Crystal & Space group & Functional & Static dielectric constant \\
\hline
hexagonal AlAgSeS & P6$_3$mc & ML-r2SCANh & 8.5 \\
triclinic Ba$_9$Sr$_3$Ti$_4$O$_{20}$ & P1 & ML-DFT (r2SCAN) & 28.2 \\
RaY2Tl2In4Se11 & R-3m & ML-r2SCAN and r2SCAN+rVV10 & 21.2 \\
Bi2SiO5 & Pnma & ML-DFT (r2SCAN) & 33.7 \\
Ra2CoF6 & I4/mmm & ML-r2SCAN+U and HSE06 & 10.8 \\
cubic KFeSiO$_4$ & Fd-3m & ML-r2SCAN and HSE06 & 8.2 \\
orthorhombic Ca$_3$Te$_2$Se & Cmc2$_1$ & ML-r2SCANh & 7.4 \\
orthorhombic NaCu(CO$_3$)F & Pmc2$_1$ & ML-r2SCAN and HSE06 & 6.35 \\
rhombohedral FeCl$_3$ & R-3 & ML-r2SCAN+U+rVV10 and HSE06 & 8.0 \\
Sr3Mo2O7 & Cc & ML-r2SCAN+U and HSE06 & 20.6 \\
rhombohedral MgNiFeRuO$_6$ & R3 & ML-r2SCAN+U, with HSE06's ε∞ & 17.6 \\
CaAl3ZnNO5 & P21 & ML-r2SCAN+rVV10 & 8.5 \\
Hg2HfF7 & C2/c & ML-r2SCAN and HSE06 & 15.5 \\
monoclinic Rb$_2$CS$_3$ & C2/m & ML-r2SCAN and r2SCAN+rVV10 & 5.62 \\
tetragonal TlBa$_2$TaNb$_2$O$_{10}$ & I4/mmm & ML-DFT (r2SCAN) & 99 \\
tetragonal K$_2$Ca$_2$AsP & P4mm & ML-r2SCAN and r2SCAN+rVV10 & 11.1 \\
triclinic Ba$_3$CaLa$_8$H$_{32}$ & P1 & ML-PBE0 & 16.3 \\
tetragonal TbScV$_2$O$_8$ & P-4m2 & ML-DFT (r2SCAN) & 16.6 \\
Mg4Zn4TeS7 & P-4m2 & ML-DFT (r2SCAN) & 7.6 \\
Be3Bi3AsP2O15 & Imm2 & ML-DFT (r2SCAN) & 21.0 \\
tetragonal ZnPb$_2$O$_4$ & I4$_1$/a & ML-r2SCAN+U, with HSE06's ε∞ & 20.8 \\
tetragonal BaCrO$_4$ & I4$_1$/a & ML-DFT (r2SCAN) & 10.2 \\
monoclinic Fe$_4$TeS$_3$O$_{18}$ & Cc & ML-r2SCAN+U and HSE06 & 12.6 \\
monoclinic Na$_3$Th$_2$AgI$_{12}$ & C2/m & ML-r2SCAN and r2SCAN+rVV10 & 7.7 \\
trigonal NiWO$_4$ & P-3m1 & ML-r2SCAN+U & 7.0 \\
orthorhombic Sn$_2$SiSe$_2$S & Cmc2$_1$ & ML-DFT (r2SCAN) & 19.9 \\
Tl3Ga5O12 & P21 & ML-r2SCANh & 15.0 \\
monoclinic SrMg$_3$TiN$_4$ & Cm & ML-DFT (r2SCAN) & 15.8 \\
monoclinic ScAs$_3$O$_9$ & Cc & ML-DFT (r2SCAN) & 7.4 \\
rhombohedral NaAuO$_2$ & R-3m & ML-DFT (r2SCAN) & 7.1 \\
monoclinic Rb$_2$KYF$_6$ & P2$_1$/c & ML-DFT (r2SCAN) & 7.6 \\
tetragonal Cd$_3$SnP$_2$Se$_2$ & P-4m2 & ML-DFT (r2SCAN) & 12.0 \\